Surrogate-model predictions

Crystal & Method & Remark & Result \\
\hline
Pm-3m K3OI(100) on F-43m InAs(100) & estimated r²SCAN+rVV10 & - & ideal work of separation (W$_{sep}$) 1.14 J m⁻² \\
Pm-3m TiIr3(110) on R-3 Y6WO12(10-11) & estimated r²SCAN+rVV10 & this method failed a lab check: work of separation & ideal work of separation (W$_{sep}$) 2.05 J m⁻² \\
cubic CoAl$_2$O$_4$(100)/tetragonal Cu$_2$CdSnS$_4$(001) stack & estimated r²SCAN+rVV10 & - & ideal work of separation (W$_{sep}$) 1.02 J m⁻² \\
Pb(111) bonded to Y-ended aluminium diboride-structured YB$_2$(0001) & estimated r²SCAN+rVV10 & this method has passed no lab check, and failed one on pairs that react & separation work 1.77 J m⁻² \\
rock-salt TbTe(100)/fcc Pd(100) stack & estimated r²SCAN+rVV10 & - & ideal work of separation (W$_{sep}$) 2.91 J m⁻² \\
tetragonal Hf$_3$Ge$_2$(100)/cubic GaAs(100) stack & estimated r²SCAN+rVV10 & this method failed a lab check: work of separation & ideal work of separation (W$_{sep}$) 2.4 J m⁻² \\
monoclinic Ir$_4$Si$_5$(10$\bar{1}$)/trigonal MgCl$_2$(0001) stack & estimated r²SCAN+rVV10 & this method failed a lab check: work of separation & ideal work of separation (W$_{sep}$) 0.24 J m⁻² \\
rhombohedral SrSn$_2$As$_2$(0001)/β-W(111) stack & estimated r²SCAN+rVV10 & - & ideal work of separation (W$_{sep}$) 2.65 J m⁻² \\
tetragonal MoO$_2$(001)/trigonal MgI$_2$(0001) stack & estimated r²SCAN+rVV10 & this method failed a lab check: work of separation & ideal work of separation (W$_{sep}$) 0.34 J m⁻² \\
cubic BP(100)/orthorhombic Te$_2$SO$_7$(010) stack & estimated r²SCAN+rVV10 & - & ideal work of separation (W$_{sep}$) 1.05 J m⁻² \\
rhombohedral LaSb$_5$O$_{12}$(10$\bar{1}$4)/rhombohedral RbLaO$_2$(0001) stack & estimated r²SCAN+rVV10 & - & ideal work of separation (W$_{sep}$) 0.61 J m⁻² \\
fcc Pt(100)/monoclinic TiO(201) stack & estimated r²SCAN+rVV10 & - & ideal work of separation (W$_{sep}$) 4.52 J m⁻² \\